Within ML-r2SCAN, from the Fermi surface, In1 Zn3 [Pmm2] is found to have a direction-averaged plasma frequency of 9.00 eV.

Within ML-r²SCAN, Al4 Ba3 Mg2 [P-6m2] is found to have a plasma frequency of 2.57 eV.

Within ML-r2SCAN, from the Fermi surface, Ti7Al15SiNi8 [Cm] is found to have a direction-averaged plasma frequency of 1.99 eV.

La3Al14Zn4Ag3 [P-1] was studied in ML-r²SCAN, where its plasma frequency equals 3.62 eV.

CoPt6Ge [P4/mmm] was studied in ML-r²SCAN, where its plasma frequency equals 3.60 eV.

Within ML-r²SCAN, Cu1 Ga4 Pd1 [Aea2] is found to have a plasma frequency of 6.27 eV.

BaIrIn6 [P4/mmm] was studied in ML-r²SCAN, where its plasma frequency equals 4.66 eV.

Within ML-r²SCAN, Pt4Au5P [Cmmm] is found to have a plasma frequency of 5.16 eV.

Ca3Zr2Te3Rh8 [R-3m] was studied in ML-r²SCAN, where its plasma frequency equals 3.02 eV.

Within ML-r²SCAN, Hf7Si5C [P21] is found to have a plasma frequency of 2.57 eV.

Within ML-r²SCAN, Al1 La1 Pd1 Sn2 [I-4m2] is found to have a plasma frequency of 3.38 eV.

Au4 Ga5 Ge1 Pt12 Rh1 Sn1 [R-3m] was studied in ML-r²SCAN, where its plasma frequency equals 4.19 eV.

Ca1 Mg3 Rh4 Sb8 [Cmcm] was studied in an ML model of the bands' velocities (r2SCAN, with PBEsol's spin-orbit correction), where its intraband plasma energy at the r2SCAN level equals 2.67 eV.

Within ML-r²SCAN, Ba3 Ga3 Ru1 Sn2 [P-62m] is found to have a plasma frequency of 2.73 eV.

Within ML-r²SCAN, Mg1 Mn1 Pd3 [Pm-3m] is found to have a plasma frequency of 4.57 eV.

In1 La1 Y1 [I4mm] was studied in ML-r²SCAN, where its plasma frequency equals 2.85 eV.

Within ML-r²SCAN, Ni1 Pt9 Sn2 [P4/mmm] is found to have a plasma frequency of 2.65 eV.

Within ML-r²SCAN, Ti6Au2C [Fm-3m] is found to have a plasma frequency of 1.90 eV.

Al1 Ba4 Ni1 Rh2 [P-6m2] was studied in ML-r2SCAN+rVV10, where its plasma frequency equals 2.33 eV.

In6 Ta1 Ti5 [C2/m] was studied in ML-r²SCAN, where its plasma frequency equals 2.33 eV.

Within ML-r²SCAN, Ca3 Hf1 Rh4 [Cc] is found to have a plasma frequency of 3.54 eV.

Ir2 Pt3 Ti4 [C2/m] was studied in ML-r²SCAN, where its plasma frequency equals 2.98 eV.

YZn2Ge2 [I4/mmm] was studied in ML-r²SCAN, where its plasma frequency equals 5.46 eV.

Within ML-r²SCAN, Ba1 Fe1 Ge2 Pd1 [I4mm] is found to have a plasma frequency of 2.43 eV.

Co3 Ge5 Sr2 [Ibam] was studied in ML-r²SCAN, where its plasma frequency equals 2.27 eV.

P1 Sc1 Y1 Zn1 [Cmce] was studied in ML-r²SCAN, where its plasma frequency equals 2.83 eV.

Within ML-r²SCAN, Co2 Si1 Y5 [I4/mcm] is found to have a plasma frequency of 1.73 eV.

Within ML-r²SCAN, Ag2 Ga3 Nb5 Rh5 V5 [F-43m] is found to have a plasma frequency of 1.53 eV.

Ni1 Pd2 Sb3 Y3 [I-4m2] was studied in ML-r2SCAN, from the Fermi surface, where its direction-averaged plasma frequency equals 1.83 eV.

Within ML-r²SCAN, La1 Mo2 W8 [C2/m] is found to have a plasma frequency of 4.10 eV.

Ti4Pt3Mn4 [Immm] was studied in ML-r²SCAN, where its plasma frequency equals 2.62 eV.

Within ML-r²SCAN, Ga3 In1 La4 [R-3m] is found to have a plasma frequency of 3.18 eV.